Machine-learning estimates for materials that may not exist:

Calculations on As replacing Te in hexagonal magnesium telluride MgTe [P6_3/mmc] with ML-HSE06 (remark: further charges may be stable) yield a (+1/0) donor level above the valence band of 0.2 eV.